Compound; Symmetry; Functional; Energy of formation [eV/atom]
Be2Ge2As3P; C2; ML-r2SCAN meta-GGA; -0.26
KBa2P; R-3m; ML-r2SCAN meta-GGA; -0.73
Ca3GeMo2O9; C2; ML-r2SCAN+U; -2.59
InPoTePO8; P21; ML-r2SCAN meta-GGA; -1.65
Ag3Ir2Li12RuSb6; C2/c; ML-r2SCAN+rVV10; -0.42
Al3Ge2IrNd3; P-62m; ML-r2SCAN meta-GGA; -0.89
HfMo2O6; C2; ML-r2SCAN meta-GGA; -2.60
Pt3Rh8; C2/m; ML-r2SCAN meta-GGA; -0.02